Learned estimates of DFT results for real and hypothetical materials (not first-principles results)

tetragonal CoGa₃(001)/cubic LuN(100); ML-r2SCAN+rVV10 with HSE06 band edges (remark: this method failed a lab check); electron barrier -0.02 eV
a-(ZrO₂)₀.₇₃(TiO₂)₀.₁₆(BaO)₀.₁₁; ML-r2SCAN with HSE06's shift (remark: a learned potential made the glass; this method failed a lab check); predicted Tauc gap 4.59 eV